Surrogate-model predictions

## diamond cubic Si (space group Fd-3m), Re in place of one Si atom paired with a Si atom at an interstitial site
estimated HSE06 results
complex binding energy with E_F at the conduction band's bottom: 2.51 eV

## zinc-blende InP, Re_In substitution paired with an In vacancy
estimated HSE06 results
binding energy when E_F lies at the valence band's top: 0.22 eV

## zinc-blende GaSb, one F atom in place of a host Sb atom next to Cu occupying one Ga site
ML-predicted HSE06 results
binding energy (positive if they attract) (Fermi level at the conduction band's bottom): 0.39 eV

## zinc-blende SiGe, La_Ge-Sb_Si complex, an ordered alloy
estimated HSE06 results
neutral binding energy: 1.18 eV

## 4H-SiC (space group P63mc), 1NN complex of Be occupying one C site with one Ga atom in place of a host Si atom
ML-HSE06 results
energy released by the reaction Be_C(+1) + Ga_Si(0) → Be_C–Ga_Si(+1): 1.45 eV

## wurtzite AlN, C atom occupying a N site beside an As atom occupying a N site
surrogate HSE06 results
energy released by the reaction As_N(+1) + C_N(0) → As_N–C_N(+1): 1.39 eV

## rutile GeO2, one N atom in place of a host O atom in the first coordination shell of a single Cu interstitial
ML-HSE06 results
binding energy (positive if they attract) (N_O(0) + Cu_i(+3) → N_O–Cu_i(+3)): 0.46 eV

## zinc-blende ZnS, B on Zn's site next to a vacancy of S
surrogate HSE06 results
binding energy (positive if they attract) (B_Zn(+1) + v_S(0) → B_Zn–v_S(+1)): 0.32 eV

## monoclinic ZrO2, nearest-neighbour pair of a vacant Zr site and an interstitial Be atom
ML-estimated HSE06 results
pair binding energy for a Fermi level at the host's own trapped hole's level: 1.55 eV

## LiTaO3 (space group R3c), Mn atom at an interstitial site with charge 0, rhombohedral
ML-HSE06 results
hopping barrier for long-range diffusion: 1.17 eV

## Al2O3 (space group C2/m), -1 state of I atom at an interstitial site, θ-phase
ML-predicted r2SCAN results
hopping barrier for long-range diffusion: 1.1 eV

## h-BN (space group P63/mmc), Li on B's site next to Nb on B's site
estimated HSE06 results
binding energy of the pair in charge state +2: 2.01 eV

## germanium, nearest-neighbor pair of Zn in place of one Ge atom and substitutional N on the Ge sublattice
ML-HSE06 results
complex binding energy, N_Ge(+1) + Zn_Ge(-2) → N_Ge–Zn_Ge(-1): 1.41 eV

## β-Si3N4, Ga substituting for N beside Ca on the Si site
ML-estimated HSE06 results
remark: shallow levels aren't counted
E(-1/-2) − E_VBM: 3.77 eV

## hexagonal La2O3, antimony atom occupying a lanthanum site beside germanium replacing a lanthanum atom
surrogate HSE06 results
association energy for Ge_La(-1) + Sb_La(0) → Ge_La–Sb_La(-1): 0.5 eV

## orthorhombic Si2N2O, nearest-neighbor pair of a Cu atom at an interstitial site and F in place of one N atom
ML-HSE06 results
binding energy (positive if they attract) (F_N(-2) + Cu_i(-1) → F_N–Cu_i(-3)): 0.17 eV